Approximate values from a learned model for materials that may not exist.

Bi2SnZn (I-42d) | ML-r²SCAN+rVV10 | net magnetic moment μ 0.000 μB per atom